Estimates for ideal, clean interfaces

## IrGe(001) with a niobium(110) overlayer
ML-estimated r²SCAN+rVV10 results
work of separation: 4.06 J/m2

## ScRh₃(110) with a PtSn₂(111) overlayer
ML-estimated r²SCAN+rVV10 results
work of separation: 3.25 J/m2